The (120) surface of Mg8Hg3ReS12 [P1] was studied in ML-r²SCAN, where its specific surface energy equals 0.50 J m-2.

The (01-13) surface of Li4GePdO4 [P3c1] was studied in ML-r²SCAN, where its specific surface energy equals 0.81 J m-2.